Surrogate-model predictions

Calculations on P substituting for Si and Mn at a site normally held by Si on neighbouring sites in β-Si3N4 in P63/m with estimated HSE06 (remark: shallow levels aren't counted) yield a 0/-1 thermodynamic level (from VBM) of 2.65 eV.
Calculations on Au on Ge's site next to interstitial Mn in germanium with ML-estimated HSE06 (remark: shallow levels aren't counted) yield a +1/0 ionization level above the VBM of 0.15 eV.
With ML-estimated HSE06, we obtain for the nearest-neighbour configuration of a vacancy left by a missing Ga atom and B at a site normally held by Ga in zinc-blende GaP (remark: shallow levels aren't counted) a 0/-1 charge-state transition energy above the VBM of 0.51 eV.
Calculations on Nb on Sn's site next to interstitial C in rutile SnO2 with ML-predicted HSE06 (remark: shallow levels aren't counted) yield a transition level for +3/+1 relative to the VBM of 2.07 eV.
With ML-HSE06, we obtain for As at a C site paired with an extra, interstitial Fe atom in diamond (C) (remark: shallow levels aren't counted) a E(0/-1) − E_VBM of 4.66 eV.
With surrogate HSE06, we obtain for one Ba atom in place of a host Zr atom adjacent to B on the Zr sublattice in HfZrO4 in Pc (an ordered alloy) (remark: shallow levels aren't counted) a thermodynamic +1/0 level above the valence band of 0.81 eV.
With estimated HSE06, we obtain for the nearest-neighbour configuration of Fe at a site normally held by Y and a single Si atom replacing O in bixbyite Y2O3 (remark: shallow levels aren't counted) a E(+1/0) − E_VBM of 3.35 eV.
Calculations on the 1NN complex of S at a site normally held by O with substitutional Mg on the Sn site in α-SnO in P4/nmm with ML-HSE06 (remark: shallow levels aren't counted) yield a (0/-2) level measured from the valence band maximum of 0.49 eV.
With ML-HSE06, we obtain for the F_O-In_Ti complex in rutile TiO2 in P42/mnm (remark: shallow levels aren't counted) a ε(0/-1) above the valence band maximum of 3.08 eV.
With ML-HSE06, we obtain for Zn occupying one O site next to Zn substituting for O in InGaZnO4 in P2/m (an ordered alloy) (remark: shallow levels aren't counted) a 0/-1 level, VBM-referenced of 2.97 eV.
Calculations on the La-on-Zr substitution adjacent to Na at a site normally held by Zr in monoclinic ZrO2 with ML-predicted HSE06 (remark: shallow levels aren't counted) yield a transition level above valence band (-2/-4) of 2.07 eV.
With surrogate HSE06, we obtain for the nearest-neighbour configuration of O on the C sublattice and the Ti-on-C substitution in 4H-SiC in P63mc (remark: shallow levels aren't counted) a +2/+1 level relative to the VBM of 1.86 eV.
Calculations on the Be_i defect immediately neighbouring a single Si vacancy in alpha-quartz SiO2 with ML-predicted HSE06 (remark: shallow levels aren't counted) yield a thermodynamic -2/-3 level above the valence band of 7.24 eV.
Calculations on substitutional F on the As site with one Si atom in place of a host In atom as its nearest neighbour in CuAu-I ordered InGaAs2 in P-4m2 (an ordered alloy) with ML-estimated HSE06 (remark: shallow levels aren't counted) yield an energy of the +1/-1 transition above the valence band top of 0.54 eV.
With ML-predicted HSE06, we obtain for the Sn_Hf-V_O pair in o-HfO2 in Pca21 (remark: shallow levels aren't counted) a transition level above valence band (0/-1) of 4.76 eV.
Calculations on a Hf_Ce substitution paired with Zr replacing a Ce atom in cubic CeO2 with estimated HSE06 (remark: shallow levels aren't counted) yield a thermodynamic charge transition level (+1/0) from the valence band of 0.79 eV.
Calculations on a complex of Cl in place of one O atom and a N atom occupying an O site in cubic Sc2O3 with ML-HSE06 (remark: shallow levels aren't counted) yield a ε(+2/+1) − E_V of 1.93 eV.
Calculations on Cl on As's site next to Zr on B's site in cubic BAs with surrogate HSE06 (remark: shallow levels aren't counted) yield a thermodynamic +3/+2 level above the valence band of 0.07 eV.
Calculations on the F_i-Ni_i complex in wurtzite GaN with surrogate HSE06 (remark: shallow levels aren't counted) yield a (+1/0) level measured from the valence band maximum of 1.3 eV.
With ML-HSE06, we obtain for the Hf_Al-Sr_Al pair in theta-Al2O3 (remark: shallow levels aren't counted) a E(+1/0) − E_VBM of 0.78 eV.
Calculations on Cu on Si's site next to Ga on Si's site in SiGe, ordered as zinc blende (the real alloy is random) with ML-predicted HSE06 (remark: shallow levels aren't counted) yield a position of the -2/-3 level above the VBM of 0.89 eV.
Calculations on substitutional Mg on the Si site adjacent to Al at a site normally held by Hf in HfSiO4 in I41/amd with surrogate HSE06 (remark: shallow levels aren't counted) yield a -1/-2 level, VBM-referenced of 2.09 eV.
With ML-HSE06, we obtain for the Ag_W-In_W pair in 2H-WSe2 in P63/mmc (remark: shallow levels aren't counted) a E(-1/-2) − E_VBM of 0.89 eV.
Calculations on gallium at a tungsten site next to interstitial oxygen in 2H-WS2 in P63/mmc with ML-HSE06 (remark: shallow levels aren't counted) yield a -2/-3 thermodynamic level (from VBM) of 1.19 eV.
Calculations on an extra, interstitial silicon atom beside an extra, interstitial copper atom in diamond cubic Si with estimated HSE06 (remark: shallow levels aren't counted) yield an energy of the +2/+1 transition above the valence band top of 0.12 eV.
Calculations on the V_Ge defect and a vacant Ge site on neighbouring sites in alpha-quartz GeO2 in P3121 with ML-HSE06 (remark: shallow levels aren't counted) yield a ε(0/-1) referenced to the valence band edge of 3.47 eV.
With surrogate HSE06, we obtain for a C_i interstitial beside arsenic in place of one oxygen atom in hexagonal La2O3 in P-3m1 (remark: shallow levels aren't counted) a +5/+3 thermodynamic level (from VBM) of 1.75 eV.
Calculations on the Na_B-Zr_B pair in bulk hexagonal BN with estimated HSE06 (remark: shallow levels aren't counted) yield a ε(+1/0) referenced to the valence band edge of 1.51 eV.
With ML-HSE06, we obtain for a nearest-neighbor pair of a Cu_i interstitial and La in place of one Ga atom in zinc-blende GaAs in F-43m (remark: shallow levels aren't counted) a (+1/-1) level measured from the valence band maximum of 1.34 eV.
With ML-predicted HSE06, we obtain for substitutional Ta on the Al site and a vacant N site on neighbouring sites in wurtzite AlN (remark: shallow levels aren't counted) a location of ε(+2/+1) above the valence band edge of 2.4 eV.
With ML-estimated HSE06, we obtain for an interstitial H atom in the first coordination shell of Sr substituting for Ga in beta-Ga2O3 in C2/m (remark: shallow levels aren't counted) a ε(+1/0) − E_V of 0.61 eV.
Calculations on the Ga_Si-Si_O pair in orthorhombic Si2N2O with ML-estimated HSE06 (remark: shallow levels aren't counted) yield a ε(+4/+3) above the valence band maximum of 0.66 eV.